Estimates for ideal, clean interfaces

At the estimated r2SCAN+rVV10 level, a nickel monoaluminide (110) coating on lanthanum indate (100) (remark: this method failed a lab check: a work of adhesion's change between two substrates) shows a work of separation (WoS) of 1.7 J/m².

At the estimated r2SCAN+rVV10 level, LiZn (111) on top of A15 tungsten (111) shows a work of interfacial separation of 3.4 J/m².

At the estimated r2SCAN+rVV10 level, cadmium (0001) on top of niobium arsenide (101) shows a work of interfacial separation of 1.5 J/m².

According to estimated r2SCAN+rVV10, Cmcm TaB(010) on P-6m2 WC(10-10) has a work of interfacial separation of 5.7 J/m².

At the estimated r2SCAN+rVV10 level, P6/mmm HfB2(0001) on R-3m YOF(0001) (remark: this method failed a lab check: work of separation) shows a work of interfacial separation of 0.9 J/m².

At the estimated r2SCAN+rVV10 level, lead chlorofluoride (001) on top of bismuth oxyselenide (101) shows a work of interfacial separation of 0.3 J/m².

At the estimated r2SCAN+rVV10 level, dimolybdenum nitride (001) on top of hafnium germanate (001) (remark: this method failed a lab check: work of separation) shows a work of interfacial separation of 1.9 J/m².

According to estimated r2SCAN+rVV10, HfRu (111) on top of tantalum disilicide (10-10) has a work of interfacial separation of 4.8 J/m².